Rough figures, taken from calculations and perturbed at random.

Approximate r2SCAN (VASP, on a learned potential's structure, coarse mesh) predicts the segregation energy per defect for the P-segregated Σ5(210) boundary in Ir (interstitial position 1) to be about -2.1 eV.
The approximate PBE0 prediction for the binding energy of the complex ((Ta_Hf-N_i)²⁻ from Ta_Hf⁺ + N_i³⁻, > 0 is attractive) of a N interstitial defect neighboring Ta replacing Hf in m-HfO2 (remark: Ta_Hf–N_i(-2) can rearrange into a lower defect; Ta_Hf–N_i can rearrange into a lower defect; N_i(-3) can rearrange into a lower defect; the host may rearrange around N_i(-3); N_i can rearrange into a lower defect) is 0.9 eV.
For N replacing P neighboring Cd replacing Ga in cubic GaP, the binding energy of the complex (neutral defects, > 0 is attractive) at the approximate HSE06 level of theory is about 0.37 eV.
We consider N replacing O neighboring C replacing O in β-Ga2O3 (C2/m), for which the approximate HSE06 binding energy of the complex (neutral defects, > 0 is attractive) is about 2.30 eV.
Approximate r2SCAN puts the peak energy of the highest guest-atom jump for La migration by the vacancy mechanism in Al2O3 (R-3c, corundum, on Al's site, paired with a vacancy of Al, charge -3) (remark: The lowest form has the vacancy as far from the guest as the definition allows, so they may repel, and be kept together only by the definition) at about 3.25 eV.
What does approximate HSE06 give for the binding energy of the complex ((C_N-Mg_Ga)²⁻ from C_N⁻ + Mg_Ga⁻, > 0 is attractive) of Mg replacing Ga neighboring C replacing N in wurtzite GaN? about -1.1 eV.
In the case of Sb on Si's site next to interstitial H in zinc-blende SiGe (F-43m, an ordered alloy) (remark: Sb_Si–H_i(0) can rearrange into a lower defect; Sb_Si–H_i can rearrange into a lower defect), the binding energy of the complex ((Sb_Si-H_i)⁰ from Sb_Si⁺ + H_i⁻, > 0 is attractive) from approximate HSE06 is 0.6 eV.
Next is Ni diffusing interstitially in θ-Al2O3 (C2/m, charge state +2, unpaired electrons: 2), where approximate r2SCAN puts the migration barrier height along [0 1 0] at about 0.8 eV.
Q: What is the approximate PBE0 binding energy of the complex ((La_Al-V_Al)²⁺ from La_Al⁺ + V_Al⁺, > 0 is attractive) for an Al-site vacancy neighboring La replacing Al in alpha-Al2O3 (remark: La_Al–v_Al(+2) can rearrange into a lower defect; the host may rearrange around La_Al–v_Al(+2); La_Al–v_Al can rearrange into a lower defect; the host may rearrange around v_Al(+1); v_Al can rearrange into a lower defect)? A: about 1.92 eV.
The binding energy of the complex ((Al_In-N_O)⁵⁺ from Al_In⁺ + N_O⁴⁺, > 0 is attractive) for N replacing O neighboring Al replacing In in bixbyite In2O3 (remark: the host may rearrange around Al_In–N_O(+5); Al_In–N_O(+5) may not be converged), according to approximate PBE0, is about 0.82 eV.
We consider a TiSi/Si(001) stack, with Ca segregation (remark: this method failed its lab check), for which the approximate r2SCAN with HSE06 band edges barrier height ΦBn is about 0.9 eV.
